Estimates, from a fitted model

# ML-estimated band gap [electron volts]; ML-estimated Debye temperature [K]; ML-estimated heat conductivity [W/(cm K)]; ML-estimated Knoop hardness [GPa]
CuAs(PSe3)2 | 1.5, 179, 0.0176, 1.7
CsCu3S2 | 1.6, 215, 0.0063, 1.2
Cs3Sb1.61Bi0.39Cl9 | 2.8, 150, 0.00329, 0.69
K2Gd2Sb2S9 | 2.0, 217, 0.0099, 1.6
HgS2 | 1.9, 187, 0.0150, 1.5
Y2Te2.87O0.13 | 1.0, 208, 0.0112, 2.4
Hg3TeS6 | 2.0, 162, 0.0058, 1.1
K2BaSnTe4 | 1.5, 138, 0.0072, 1.0
Ca9NbPt2NO14 | 2.3, 412, 0.0174, 6.1
LiZn0.3Cd0.7PS4 | 3.2, 274, 0.0160, 2.6
Mg2Ga(TbO3)2Cl | 5.0, 438, 0.0336, 7.0
Na2In2Ge0.2Si0.8Se6 | 2.6, 175, 0.0089, 1.8
B0.99Ga0.01P | 2.2, 946, 2.34, 27
BiSeCl | 1.5, 149, 0.0098, 0.79
Cr0.42Mn0.58S | 1.4, 313, 0.0256, 2.6
LaCaSe2F | 2.3, 274, 0.0188, 2.6